Machine-learning estimates, not calculations

diamond cubic Si [Fd-3m, No. 227], (Bi_Si + Cr_i) complex by ML-estimated DFT-HSE06 → binding energy (positive means attraction) for Bi_Si^+1 + Cr_i^+1 -> (Bi_Si–Cr_i)^+2 -0.31 eV